Approximate values from a learned model

V2Rh (Immm) | ML-DFT-r2SCAN | estimated band gap 0.00 eV
gallium nitride with an a-Al0.8Ho0.2O1.5 overlayer | ML-r2SCAN with hybrid band edges (remark: a learned potential made the glass; this method failed a lab check; 4f levels left out) | electron barrier 2.31 eV
BaTa2V2O11 (R-3m) | ML-DFT-r2SCAN (remark: without LO-TO splitting) | highest zone-center phonon 1033 cm⁻¹
potassium(110)/B-type pentoxide-structured niobium pentoxide (110) interface | ML-r2SCAN+rVV10 with HSE06 band edges | electron barrier 0.28 eV
Dy3ScS6 (I41md) | ML-DFT-r2SCAN (remark: 4f levels left out) | estimated band gap 1.13 eV
chromium niobate (CrNbO4) (Pbcn), (221) face | ML-DFT-r2SCAN | ionization energy 6.14 eV
SrZnAl2S5 (C2/m) | ML-DFT-HSE06 | estimated band gap 3.71 eV
Rb0.54Sb0.11Se0.06S0.29 glass | ML-r2SCAN+D3 (remark: a learned potential made the glass) | formation energy -1.20 eV/atom